Estimates for ideal, clean interfaces

Task: estimate the ML-estimated r2SCAN+rVV10 result for the Fd-3m HfMo2 (100)/Fm-3m MnSe (100) interface (remark: this method failed a lab check: work of separation).
Answer: separation work 2.8 J/m²

Q: What does ML-estimated r2SCAN+rVV10 give for the Pm-3m LaCd (110)/Amm2 BaTiO3 (100) interface (remark: this method failed a lab check: work of separation)?
A: The separation work is 1.7 J/m².

Q: What does ML-estimated r2SCAN+rVV10 give for the Pm-3m Ti3AlN (100)/Pm-3m SrZrO3 (100) interface (remark: this method failed a lab check: work of separation)?
A: The separation work is 2.7 J/m².

Q: What does ML-estimated r2SCAN+rVV10 give for the I-4 Cu2ZnSnS4 (100)/Fm-3m MgO (100) interface?
A: The separation work is 0.2 J/m².

Q: What does ML-estimated r2SCAN+rVV10 give for the I-42d ZnSnSb2 (100)/Pmc21 InGaN2 (100) [wurtzite (11-20)] interface?
A: The separation work is 1 J/m².

Task: estimate the ML-estimated r2SCAN+rVV10 result for the Pm-3m Ba3SnO (110)/P213 RhSi (110) interface.
Answer: separation work 1.4 J/m²

Task: estimate the ML-estimated r2SCAN+rVV10 result for Ce (111)/NaCl (001) (rock salt type) (remark: this method failed a lab check: a work of adhesion's change between two substrates).
Answer: ideal work of separation (W_sep) 0.5 J/m²

Q: What does ML-estimated r2SCAN+rVV10 give for the Pmmn Cu3Ge (100)/I4/mmm WSi2 (110) interface?
A: The separation work is 3.1 J/m².

Task: estimate the ML-estimated r2SCAN+rVV10 result for the I4/mcm Ni2B (110)/Fm-3m Rb2TeCl6 (111) interface (remark: this method failed a lab check: work of separation).
Answer: separation work 1.2 J/m²

Q: What does ML-estimated r2SCAN+rVV10 give for the F-43m NbFeSb (110)/F-43m GaSb (100) interface?
A: The separation work is 1.8 J/m².

Q: What does ML-estimated r2SCAN+rVV10 give for Mg(0001) on BaO(110) (rock salt structure) (remark: this method failed a lab check: a work of adhesion's change between two substrates)?
A: The ideal work of separation (W_sep) is 1.1 J/m².

Q: What does ML-estimated r2SCAN+rVV10 give for the Im-3m Nb (100)/P21/c La2SiO5 (010) interface (remark: this method failed a lab check: work of separation)?
A: The separation work is 1.4 J/m².

Task: estimate the ML-estimated r2SCAN+rVV10 result for the Fm-3m Ag (111)/P4/mbm RbAlF4 (001) interface (remark: this method failed a lab check: work of separation).
Answer: separation work 0.2 J/m²

Task: estimate the ML-estimated r2SCAN+rVV10 result for Pm-3m HfRu(110) on P213 OsSi(110) (remark: this method failed a lab check: work of separation).
Answer: separation work 5 J/m²

Q: What does ML-estimated r2SCAN+rVV10 give for the Fm-3m MnSe (100)/P-3m1 Er2O2Se (01-11) interface?
A: The separation work is 1 J/m².

Task: estimate the ML-estimated r2SCAN+rVV10 result for Zr (0001)/ZrN (001) (rock salt type) (remark: this method has passed no lab check, and failed one on pairs that react).
Answer: ideal work of separation (W_sep) 3 J/m²